# Output of a DFT surrogate for possibly hypothetical materials (not first-principles results)

[ML-r2SCAN meta-GGA] orthorhombic CaIn₈Ir₄ in Imm2, Vac_Ir× center, Ir-rich: defect formation energy = 0.63 eV
[ML-r2SCAN+rVV10 with HSE06 band edges] Immm CsS(010) covered by P6₃/mmc Sr(101̄0) (remark: this method failed a lab check): electron barrier = 0.66 eV